Within ML-r²SCAN, ordered BaSn₀.₅Ge₀.₅ (P2₁/m, #11) is found to have a reflectance at 650 nm of 40.9 %.

Within ML-r²SCAN, Sc₄Ti₁₂BCO₂ (P6̄m2, #187) is found to have a reflectance at 650 nm of 53.8 %.

Ba₂RhPt (R3m, #160) was studied in ML-r2SCAN+rVV10, where its reflectance at 650 nm equals 41.2 %.

Within ML-r²SCAN, Cr₈Pd₇PtAu₄ (Fm3̄m, #225) is found to have a reflectance at 650 nm of 56.4 %.